Surrogate-model predictions.

At the ML-r2SCAN+rVV10 level, Zn0.66Sn0.29Zr0.05O1.34 glass (remark: a learned potential made the glass) shows an energy of formation ΔEf of -1.76 eV/atom.
At the ML-r2SCAN+rVV10 with HSE06 band edges level, a C interstitial defect in Bi3InSn2Se8 (C2/m) (growth conditions most conducive to defect formation) (remark: further charges may be stable) shows a formation energy (EF = Eg/2) of 3.43 eV.